{"compound": "Hf2Ni2Mn3", "space_group": "No. 12", "method": "ML-r²SCAN", "incompressibility [GPa]": 123}
{"compound": "In8BrCl7F16", "space_group": "No. 1", "method": "ML-r²SCAN+rVV10", "predicted electronic band gap [eV]": 2.40}
{"compound": "TlMoSi2O6", "space_group": "No. 2", "method": "ML-r²SCAN+U and HSE06", "clamped-ion dielectric permittivity ε(∞)": 3.43}
{"compound": "MgGa2Ag(0001) surface", "space_group": "No. 160", "method": "ML-r²SCAN", "work function Φ [eV]": 3.84}